{"formula": "Zr3Ga2 on a SiGe(110) substrate", "xc": "ML-r²SCAN with HSE06 band edges", "remark": "this method failed a lab check", "electron barrier [eV]": 0.5}
{"formula": "(Y,Dy)Ox-inserted amorphous SiO2/HfO2 (inserted cations: 75% Y, 25% Dy)", "xc": "ML-r2SCAN", "remark": "a learned potential made the glass; this method failed a lab check; the HfO2 is largely crystalline", "threshold shift [V]": -0.39}
{"formula": "solid solution of bismuth in silver at a temperature of 550 K", "xc": "ML-r2SCAN", "free energy of segregation to grain boundaries [eV]": -0.3}
{"formula": "CsAlWSi2N5", "sg": "#143", "case": "silicon vacancy hopping, path: the easiest", "xc": "ML-r²SCAN+rVV10 on a learned potential's paths", "migration barrier [eV]": 2.0}
{"formula": "CaIn5Rh3", "sg": "#63", "case": "(130)-oriented surface", "xc": "ML-r2SCAN", "work function [eV]": 3.9}
{"formula": "ordered FrCs3Rb0.5Na1.5As1.5P0.5", "sg": "#2", "xc": "ML-r²SCAN+rVV10", "electron effective mass [m_e]": 0.23}
{"formula": "Mg4O3S", "sg": "#160", "xc": "ML-r²SCAN and r²SCAN+rVV10", "electronic permittivity": 3.2}
{"formula": "V(110) on MgSiN2(100) (β-NaFeO2 structure)", "xc": "ML-r²SCAN+rVV10", "remark": "this method failed a lab check", "work of separation [J/m²]": 3.1}
{"formula": "interface of MgS with InP grown on Ge(001)", "xc": "ML-HSE06 + SOC", "remark": "this method failed a lab check", "electron barrier from the first layer into the second [eV]": -0.8}
{"formula": "ordered Si0.5Sn0.5GeH3", "sg": "#7", "case": "(010)-oriented surface, from the bulk band edges", "xc": "ML-r²SCAN+rVV10", "ionization potential [eV]": 5.2}
{"formula": "Co4Cu4Ir3Pt21", "sg": "#225", "xc": "ML-r2SCAN", "shear modulus [GPa]": 96}
{"formula": "Rb2OsBr4F2", "sg": "#12", "xc": "ML-HSE06", "predicted band gap [eV]": 2.1}
{"formula": "Zr6VTe2", "sg": "#189", "case": "tellurium vacancy hopping, path: the easiest", "xc": "ML-r²SCAN on a learned potential's paths", "migration barrier [eV]": 1.7}
{"formula": "InNbO3", "sg": "R-3", "xc": "ML-r²SCAN+rVV10", "electron effective mass [m_e]": 1.8}
{"formula": "Mo3Ge on a β-Ga2O3(-201) substrate", "xc": "ML-r²SCAN with HSE06 band edges", "remark": "this method failed a lab check", "electron barrier [eV]": 0.2}
{"formula": "Ac2Cu2O5", "sg": "#12", "xc": "ML-r2SCAN", "bulk modulus [GPa]": 126}
{"formula": "NaY2Cd2AsS4", "sg": "#12", "xc": "ML-r2SCAN", "bulk modulus [GPa]": 50}
{"formula": "Ir3Zr on an a-ZrO2 substrate", "xc": "ML-r2SCAN", "remark": "a learned potential made the glass", "unrelaxed work of separation [J/m²]": 3.1}
{"formula": "Sc7Sn8BiSe16", "sg": "#6", "xc": "ML-HSE06", "predicted band gap [eV]": 0.1}
{"formula": "Sc3MoO2", "sg": "P-3m1", "xc": "ML-r2SCAN", "bulk modulus [GPa]": 157}
{"formula": "cubic Pd3Sn(111) with a tetragonal CaO2(001) overlayer", "xc": "ML-r²SCAN+rVV10", "remark": "this method failed a lab check", "work of separation [J/m²]": 1.2}
{"formula": "SrGaPO5", "sg": "#159", "case": "strontium vacancy hopping, ion charge: 2, path: the easiest", "xc": "ML-r²SCAN on a learned potential's paths", "migration barrier [eV]": 1.9}
{"formula": "Ga4SnSb2Te", "sg": "#82", "case": "temperature: 300", "xc": "ML-r2SCAN", "mean lattice thermal conductivity with one isotope of each element at 300 K by the Boltzmann equation in r2SCAN [W/(m K)]": 13}
{"formula": "Sr6In5Sn", "sg": "#65", "xc": "ML-r2SCAN", "predicted band gap [eV]": 0.0}
{"formula": "amorphous Al58La28Ti14 oxide", "xc": "ML-r²SCAN+rVV10", "remark": "a learned potential made the glass", "Young's modulus [GPa]": 108}
{"formula": "rhombohedral KHoS2(0001) covered by hexagonal SrIn2P2(0001)", "xc": "ML-r²SCAN+rVV10 with HSE06 band edges", "remark": "4f levels left out", "valence offset (film less substrate) [eV]": 0.0}
{"formula": "largely disordered PbTa on amorphous HfO2", "xc": "ML-r2SCAN", "remark": "a learned potential made the glass; this method failed a lab check", "effective work function [eV]": 4.0}
{"formula": "tetragonal BaWO4(112) with a fcc Ni(111) overlayer, fit 3", "xc": "ML-r²SCAN+rVV10 with HSE06 band edges", "remark": "this method failed a lab check", "electron barrier [eV]": 1.8}
{"formula": "Sn2Nb2O7", "sg": "#13", "xc": "ML-r2SCAN", "electron effective mass [m_e]": 1.9}
{"formula": "crystalline Ta3ZrN4 on an a-SiO2 substrate", "xc": "ML-r2SCAN", "remark": "a learned potential made the glass; this method failed a lab check", "effective work function [eV]": 4.6}
{"formula": "ZnCu2Bi4B6O18", "sg": "C2/c", "xc": "ML-HSE06", "predicted band gap [eV]": 3.7}
{"formula": "Ca3Ti on amorphous SiO2", "xc": "ML-r2SCAN", "remark": "a learned potential made the glass; this method failed a lab check", "effective work function [eV]": 3.0}